Estimates for ideal, clean interfaces

ML-estimated r2SCAN+rVV10 gives I4/mcm Hf2Si(211) on Fm-3m LaBi(100) an ideal work of separation of 1.78 J m⁻². ML-estimated r2SCAN+rVV10 predicts that FeSi(100) (P2_13) with a HfPdSn(100) (F-43m) overlayer has an ideal work of separation of 2.94 J m⁻². ML-estimated r2SCAN+rVV10 predicts that I41/amd MoB(001) on P4/mmm SrNb4O6(001) has an ideal work of separation of 1.45 J m⁻². ML-estimated r2SCAN+rVV10 predicts that Ni3Sn4(100) (C2/m) with a TaP(001) (I4_1md) overlayer has an ideal work of separation of 4.25 J m⁻². ML-estimated r2SCAN+rVV10 predicts that ZrMo2(111) (Fd-3m) with an Ag(111) (Fm-3m) overlayer has an ideal work of separation of 3 J m⁻². ML-estimated r2SCAN+rVV10 predicts that SrIn2O4(001) (Pnma) with a MgTe2(100) (Pa-3) overlayer has an ideal work of separation of 0.96 J m⁻². ML-estimated r2SCAN+rVV10 predicts that ZnCN2(110) (I-42d) with a Zr2Ni(101) (I4/mcm) overlayer (remark: this method failed a lab check: work of separation) has an ideal work of separation of 1.7 J m⁻². ML-estimated r2SCAN+rVV10 predicts that LaInO3(100) (Pnma) with a TaN(10-10) (P-6m2) overlayer (remark: this method failed a lab check: work of separation) has an ideal work of separation of 1.58 J m⁻². ML-estimated r2SCAN+rVV10 predicts that berlinite-type GaPO4(01−12) with a Zr(0001) overlayer (remark: this method failed a lab check: a work of adhesion's change between two substrates) has an ideal work of separation of 2.51 J m⁻². ML-estimated r2SCAN+rVV10 predicts that Ag3PO4(110) (P-43n) with a TiCoSb(110) (F-43m) overlayer has an ideal work of separation of 2.11 J m⁻². ML-estimated r2SCAN+rVV10 gives YMg(111) (Pm-3m) with a VIr3(111) (Pm-3m) overlayer an ideal work of separation of 3.5 J m⁻². ML-estimated r2SCAN+rVV10 gives TiRe(111) (Pm-3m) with a NbGa3(001) (I4/mmm) overlayer an ideal work of separation of 4.32 J m⁻². ML-estimated r2SCAN+rVV10 predicts that I4/mmm Mn3Ga(001) on Fd-3m LaRu2(100) has an ideal work of separation of 3.58 J m⁻². ML-estimated r2SCAN+rVV10 predicts that CsCl(110) (Pm-3m) with a FeCo(110) (Pm-3m) overlayer (remark: this method failed a lab check: work of separation) has an ideal work of separation of 0.5 J m⁻². ML-estimated r2SCAN+rVV10 gives Cs2O(10-14) (R-3m) with a NiSi2(110) (Fm-3m) overlayer (remark: this method failed a lab check: work of separation) an ideal work of separation of 0.62 J m⁻². ML-estimated r2SCAN+rVV10 predicts that Ge4As2Te7(0001) (R-3m) with a Rb2O(111) (Fm-3m) overlayer has an ideal work of separation of 0.32 J m⁻². ML-estimated r2SCAN+rVV10 predicts that BaSnO3(110) (Pm-3m) with an AgInS2(110) (I-42d) overlayer has an ideal work of separation of 1.44 J m⁻². ML-estimated r2SCAN+rVV10 predicts that P63/mmc Er(10-10) on C2/m Gd3BiO3(001) (remark: this method failed a lab check: work of separation) has an ideal work of separation of 2.16 J m⁻². ML-estimated r2SCAN+rVV10 predicts that CdP2(100) (Pna2_1) with a HfZrO4(001) (P-1) [baddeleyite (001)] overlayer has an ideal work of separation of 0.92 J m⁻². ML-estimated r2SCAN+rVV10 predicts that Fd-3m Co3O4(111) on P63/mmc K3P(0001) has an ideal work of separation of 1.86 J m⁻². ML-estimated r2SCAN+rVV10 gives Rb2PtCl6(111) (Fm-3m) with a Co2MnAl(111) (Fm-3m) overlayer (remark: this method failed a lab check: work of separation) an ideal work of separation of 1.36 J m⁻². ML-estimated r2SCAN+rVV10 predicts that Pd2Si(0001) (P-62m) with a Mo(100) (Im-3m) overlayer has an ideal work of separation of 4.32 J m⁻². ML-estimated r2SCAN+rVV10 predicts that AcOCl(001) (P4/nmm) with a Ga2O3(100) (C2/m) overlayer has an ideal work of separation of 0.55 J m⁻². ML-estimated r2SCAN+rVV10 predicts that Ni(111) on TiSi2(010) (C54 structure) (remark: this method has passed no lab check, and failed one on pairs that react) has an ideal work of separation of 4.11 J m⁻².